ML-r2SCAN+rVV10 predicts that non-crystalline SrHfAlPbON (25.3 at.% Sr, 12.4 at.% Hf, 7.2 at.% Al, 6.7 at.% Pb, 9.7 at.% O and 38.7 at.% N) (remark: a learned potential made the glass) has a Young's modulus of elasticity of 67 GPa.
ML-r2SCAN+rVV10 predicts that BeReH5C8Br2O5 (P-1) has a predicted VBM–CBM gap of 2.9 eV.